Machine-learning estimates, not calculations

## Pnma Ca2Si(001) on Pnma SrV2O6(001)
ML-predicted r²SCAN+rVV10 results
W_sep: 1.12 J m⁻²